# ML estimates for real and hypothetical materials (not calculations)

crystal & method & remark & threshold shift [V] \\
\hline
(Mg,Po)Ox-inserted amorphous SiO₂/HfO₂ at a cation dose of 10.9×10¹⁴ cm⁻² (50% Mg, 50% Po) & ML-r2SCAN meta-GGA & a learned potential made the glass; this method failed a lab check; the HfO2 is largely crystalline & -0.691 \\
a-SiO₂/a-HfO₂ interface with Te–Pb oxide interlayer (cation ratio 75:25) & ML-r2SCAN meta-GGA & a learned potential made the glass; this method failed a lab check; the HfO2 is largely crystalline & -0.857 \\